Surrogate-model predictions

We ran ML-predicted HSE06 on Sr<sub>Zr</sub>–Ta<sub>Zr</sub> in monoclinic ZrO<sub>2</sub> (#14) and found that its association energy (positive if bound) for Sr<sub>Zr</sub> (q = 0) + Ta<sub>Zr</sub> (q = +1) + h⁺ → (Sr<sub>Zr</sub>–Ta<sub>Zr</sub>) (q = +2) is 0.38 eV. We ran estimated HSE06 on Li on Hf's site next to Zr on Hf's site in monoclinic HfO2 (P21/c) and found that its association energy (positive if bound) for Li<sub>Hf</sub> (q = 0) + Zr<sub>Hf</sub> (q = 0) → (Li<sub>Hf</sub>–Zr<sub>Hf</sub>) (q = 0) is 0.06 eV.